Predictions of a model fitted to DFT for known or invented materials.

[ML-r²SCAN] La3Fe2Sn4 [C2/m], Sn and La on each other's sites, charge: 0: formation energy of a close antisite pair = 2.51 eV
[ML-r²SCAN] STAS (Sr₃Al₃TaSi₂O₁₄), paired Al-on-Si and Si-on-Al antisites, charge: 0: formation energy of a close antisite pair = 1.05 eV
[ML-r2SCAN+U] MgFeO₃ [Pnma], paired Mg-on-Fe and Fe-on-Mg antisites, charge: 0: formation energy of a close antisite pair = 0.96 eV
[ML-r2SCAN+rVV10] SnGe₇Se₈ [R3m], paired Ge-on-Sn and Sn-on-Ge antisites, charge: 0: formation energy of a close antisite pair = -0.05 eV
[ML-r²SCAN] ZrEuTe [P4/nmm], Eu and Te on each other's sites, charge: 0: formation energy of a close antisite pair = 4.34 eV
[ML-r2SCAN+U] Sr₂MgO₄ [I4/mmm], paired Mg-on-Sr and Sr-on-Mg antisites, charge: 0: formation energy of a close antisite pair = 3.00 eV
[ML-r²SCAN] C₈H₇FO₃ [C2], paired C-on-O and O-on-C antisites, charge: 0: formation energy of a close antisite pair = 2.82 eV
[ML-r²SCAN] LaYPd2Pt2 [P-3m1], La and Y on each other's sites, charge: 0: formation energy of a close antisite pair = 0.10 eV
[ML-r2SCAN+rVV10] Co4Ge5Rh6S25 [R3], Rh and Ge on each other's sites, charge: 0: formation energy of a close antisite pair = 0.88 eV
[ML-r2SCAN+rVV10] SrZn₂Sb₂ [Pnma], paired Sb-on-Zn and Zn-on-Sb antisites, charge: 0: formation energy of a close antisite pair = 2.36 eV
[ML-r²SCAN] Ba₂RhB₆ [Pbam], paired Rh-on-Ba and Ba-on-Rh antisites, charge: 0: formation energy of a close antisite pair = 5.26 eV
[ML-r²SCAN] BaTi₂Ni₉ [P-62m], paired Ti-on-Ni and Ni-on-Ti antisites, charge: 0: formation energy of a close antisite pair = 1.03 eV
[ML-r²SCAN] Ti₃Zn [P6₃/mmc], paired Zn-on-Ti and Ti-on-Zn antisites, charge: 0: formation energy of a close antisite pair = 0.86 eV
[ML-r2SCAN+U] Ba₂NiWO₆ (barium nickel tungstate) [Immm], paired Ni-on-W and W-on-Ni antisites, charge: 0: formation energy of a close antisite pair = 3.26 eV
[ML-r²SCAN] Mn₃Co₄As [I4/mmm], paired As-on-Mn and Mn-on-As antisites, charge: 0: formation energy of a close antisite pair = 1.56 eV
[ML-r²SCAN] Zr₃La₂Si₃ [Cmcm], paired La-on-Si and Si-on-La antisites, charge: 0: formation energy of a close antisite pair = 3.38 eV
[ML-r²SCAN] Ag3SbS4 [I-42m], Ag and Sb on each other's sites, charge: 0: formation energy of a close antisite pair = 2.38 eV
[ML-r²SCAN] Ti₆CuBi₂ [P-62m], paired Bi-on-Cu and Cu-on-Bi antisites, charge: 0: formation energy of a close antisite pair = 1.57 eV
[ML-r²SCAN] Ba₂PdHfO₆ [Fm-3m], paired Ba-on-Pd and Pd-on-Ba antisites, charge: 0: formation energy of a close antisite pair = 7.15 eV
[ML-r²SCAN] W₆Mo₅Fe [P-1], paired W-on-Mo and Mo-on-W antisites, charge: 0: formation energy of a close antisite pair = -0.19 eV
[ML-r²SCAN] Zn₃Co₂Ru₁₀Pt₆ [R3], paired Co-on-Ru and Ru-on-Co antisites, charge: 0: formation energy of a close antisite pair = -0.31 eV
[ML-r2SCAN+U] Sr₂Ti₃CrFe₇CoO₂₁ [Cm], paired Cr-on-Sr and Sr-on-Cr antisites, charge: 0: formation energy of a close antisite pair = 3.68 eV
[ML-r²SCAN] AuCAs [Cmcm], As and Au on each other's sites, charge: 0: formation energy of a close antisite pair = 1.76 eV
[ML-r²SCAN] Lu₆MoO₁₂ [R-3], paired Lu-on-Mo and Mo-on-Lu antisites, charge: 0: formation energy of a close antisite pair = 1.53 eV
[ML-r²SCAN] Ga₂CoIn [Imm2], paired Co-on-Ga and Ga-on-Co antisites, charge: 0: formation energy of a close antisite pair = 1.26 eV
[ML-r²SCAN] Al₈GeO₁₄ [Pmc2₁], paired O-on-Al and Al-on-O antisites, charge: 0: formation energy of a close antisite pair = 9.70 eV
[ML-r²SCAN] C12H10Br3N3O2 [P-1], N and H on each other's sites, charge: 0: formation energy of a close antisite pair = 0.65 eV
[ML-r²SCAN] PtSn₂ [Fm-3m], paired Pt-on-Sn and Sn-on-Pt antisites, charge: 0: formation energy of a close antisite pair = 2.12 eV
[ML-r²SCAN] Ba₂AgIn₃Al₄ [P-4m2], paired Ag-on-In and In-on-Ag antisites, charge: 0: formation energy of a close antisite pair = -0.14 eV
[ML-r²SCAN] MgZrP [P4/nmm], paired Mg-on-P and P-on-Mg antisites, charge: 0: formation energy of a close antisite pair = 2.89 eV
[ML-r²SCAN] IrIn₃₁Sb₃₂ [P-43m], paired Ir-on-In and In-on-Ir antisites, charge: 0: formation energy of a close antisite pair = 2.34 eV
[ML-r²SCAN] LaBiSi [Pnma], paired Bi-on-Si and Si-on-Bi antisites, charge: 0: formation energy of a close antisite pair = 1.16 eV